ML-r²SCAN+rVV10 predicts that ordered CaMg0.5Cd0.5Bi2 (space group I-4m2) has a resistivity times mean free path along worst axis of 318 ×10⁻¹⁶ Ω m².

ML-r2SCAN meta-GGA gives MgZr5Al4 (space group P4/mmm) a resistivity times mean free path along worst axis of 33.6 ×10⁻¹⁶ Ω m².

ML-r2SCAN meta-GGA gives Ac3Pd12Sb (space group P4/mmm) a resistivity times mean free path along worst axis of 52 ×10⁻¹⁶ Ω m².

ML-r2SCAN meta-GGA gives YFe2Si2 (space group P4/nmm) a resistivity times mean free path along worst axis of 27.7 ×10⁻¹⁶ Ω m².

ML-r2SCAN meta-GGA predicts that Ca3Nb3V2Au5 (space group Fmmm) has a resistivity times mean free path along worst axis of 39.6 ×10⁻¹⁶ Ω m².

ML-r2SCAN meta-GGA gives La5AlIr2 (space group Cmcm) a resistivity times mean free path along worst axis of 35.1 ×10⁻¹⁶ Ω m².

ML-r2SCAN meta-GGA gives SmMnNb6AlGeC5 (space group P4mm) a resistivity times mean free path along worst axis of 74 ×10⁻¹⁶ Ω m².

ML-r2SCAN meta-GGA predicts that Na2CuSe2 (space group Cmc21) has a resistivity times mean free path along worst axis of 155 ×10⁻¹⁶ Ω m².

ML-r²SCAN+rVV10 gives La6B2Sb3Te (space group C2/m) a resistivity times mean free path along worst axis of 79 ×10⁻¹⁶ Ω m².

ML-r2SCAN meta-GGA predicts that K4Zn4N (space group I4/mmm) has a resistivity times mean free path along worst axis of 83 ×10⁻¹⁶ Ω m².

ML-r2SCAN meta-GGA gives SrMg2Ga4Sn (space group R-3m) a resistivity times mean free path along worst axis of 45.7 ×10⁻¹⁶ Ω m².

ML-r2SCAN meta-GGA predicts that In2CoIrAs2 (space group Ibam) has a resistivity times mean free path along worst axis of 42.9 ×10⁻¹⁶ Ω m².

ML-r2SCAN meta-GGA predicts that Ni2CuZn (space group P4/mmm) has a resistivity times mean free path along worst axis of 9.9 ×10⁻¹⁶ Ω m².

ML-r2SCAN meta-GGA predicts that GdNbAl2SnAsAu3 (space group P-6m2) has a resistivity times mean free path along worst axis of 69 ×10⁻¹⁶ Ω m².

ML-r2SCAN meta-GGA gives TaRhSn (space group P63/mmc) a resistivity times mean free path along worst axis of 16.2 ×10⁻¹⁶ Ω m².

ML-r2SCAN meta-GGA predicts that LaPd2AsP (space group I4mm) has a resistivity times mean free path along worst axis of 22.5 ×10⁻¹⁶ Ω m².